Learned estimates of DFT results for possibly hypothetical materials (not calculations).

At the ML-r²SCAN level, AlPd4Mn3 [I4/mmm, No. 139] shows a ΔHf of -0.61 eV per atom.
According to ML-DD-r²SCANH with spin-orbit coupling, Cd2CP2O6Cl2·5H2O [P-1] has an estimated electronic band gap of 7.67 eV.
At the ML-r²SCAN level, V7Ta3Ge2 [R-3m, No. 166] shows an estimated electronic band gap of 0.00 eV.
According to ML-r²SCAN+rVV10, TaY2Te5 [Pnma, No. 62] (remark: without LO-TO splitting) has a maximum zone-center phonon frequency (no LO-TO splitting) of 199 cm^-1.
At the ML-r²SCAN+rVV10 level, MgIn4Sb4S [R3m] (at 300 K) shows an isotopically pure lattice thermal conductivity of 6.5 W/m·K.
At the ML-HSE06 + SOC level, the interface of In0.5Al0.1875Ga0.3125Sb with InSb, (001) orientation, at the in-plane lattice constant of InSb (remark: this method failed a lab check) shows a conduction band offset of InSb with respect to In0.5Al0.1875Ga0.3125Sb of -0.10 eV.
At the ML-r²SCAN level, V5Se6 [P-31c, No. 163] (remark: without LO-TO splitting) shows a maximum zone-center phonon frequency (no LO-TO splitting) of 276 cm^-1.
According to ML-r²SCAN+rVV10 with HSE06 band edges, R-3m GeSb2Te4(0001) on Fm-3m BaSe(100) has a valence band offset of GeSb2Te4 with respect to BaSe of 0.53 eV.
According to ML-HSE06, Zn3Al2N4 [P-3m1] (remark: without LO-TO splitting) has a maximum zone-center phonon frequency (no LO-TO splitting) of 831 cm^-1.
According to ML-r²SCAN+rVV10, glassy Se-Ge-Cu (22 at.% Ge and 18 at.% Cu, balance Se) (remark: a learned potential made the glass) has a gravimetric density of 4.65 g/cm3.
According to ML-r²SCAN, largely disordered SrV in contact with SiO2 (remark: a learned potential made the glass; this method failed a lab check) has a Φm,eff of 2.84 eV.
At the ML-r²SCAN level, the AlNi6Mo5 (1 2 3) surface [Immm, No. 71] shows a surface energy of 2.50 J/m^2.